Compound & Space group & System & Theory & Remark & Result \\
\hline
Dy$_{2}$UO$_{6}$ & C2/c & - & ML-HSE06 & 4f levels left out & predicted electronic band gap 3.31 eV \\
Ca$_{8}$RhPt$_{2}$ & Cm & - & ML-r²SCAN & - & ΔH$_{f}$ -0.50 eV per atom \\
InSb$_{0.75}$P$_{0.25}$/Ga$_{0.5625}$In$_{0.4375}$Sb on a (001) GaSb substrate & - & - & ML-HSE06+SOC & this method failed a lab check & ΔE$_{c}$ (In$_{0.4375}$Ga$_{0.5625}$Sb relative to InP$_{0.25}$Sb$_{0.75}$) 0.27 eV \\
P4132 Ta3Al2C(100) on P42/mnm TiO2(100), fit 2 & - & - & ML-r²SCAN+rVV10 with HSE06 band edges & this method failed a lab check & electron Schottky barrier 0.48 eV \\
LiCeTe2 & R-3m & - & ML-r²SCAN+rVV10 & - & incompressibility 33.1 GPa \\
non-crystalline Nb$_{0.58}$Si$_{0.42}$O$_{2.29}$ & - & - & ML-r²SCAN+rVV10 & a learned potential made the glass & elastic modulus (E) 59 GPa \\
PbTi$_{0.25}$Zr$_{0.75}$O$_{3}$/LaScO$_{3}$ on a (001) KNb$_{0.5}$Sb$_{0.5}$O$_{3}$ substrate & - & - & an ML model of a dielectric-dependent hybrid+SOC & this method failed a lab check & ΔE$_{c}$ (LaScO$_{3}$ relative to PbZr$_{0.75}$Ti$_{0.25}$O$_{3}$) 2.10 eV \\
non-crystalline B$_{0.47}$Te$_{0.27}$S$_{0.26}$ & - & - & ML-r²SCAN with HSE06's shift & a learned potential made the glass; this method failed a lab check & predicted optical band gap E$_{g}$ from the Tauc plot 1.76 eV \\
K$_{3}$BaTaCdSiTe$_{8}$ & P1 & - & ML-r²SCAN and r²SCAN+rVV10 & - & static k value 10.7 \\
Ba2Al6Cu4Te11P2 & I-4m2 & - & ML-r²SCAN and r²SCAN+rVV10 & - & static k value 12.0 \\
non-crystalline Sn$_{0.49}$Ga$_{0.35}$Zr$_{0.16}$O$_{1.825}$ & - & - & ML-r²SCAN+rVV10 & a learned potential made the glass & elastic modulus (E) 130 GPa \\
Ag(110) contact to 1L-PbI$_{2}$ & - & - & ML-r²SCAN+rVV10 with HSE06 band edges & this method failed a lab check & electron Schottky barrier -0.26 eV \\
Ag$_{2}$BeGeTe$_{4}$ & I-4 & tellurium antisite on the germanium site (TeGe) & ML-HSE06 & further charges may be stable & charge-state transition level (0/-) referenced to the VBM 0.92 eV \\
non-crystalline Ge$_{0.54}$Si$_{0.08}$Te$_{0.38}$ & - & - & ML-r²SCAN+D3 & a learned potential made the glass & form. energy 0.06 eV per atom \\
Nb$_{2}$NSe$_{2}$ & P6$_{3}$mc & - & ML-PBEsol & - & predicted electronic band gap 0.00 eV \\
YRu$_{2}$ on BAs(001) & - & - & ML-r²SCAN & - & interface energy -0.14 J/m² \\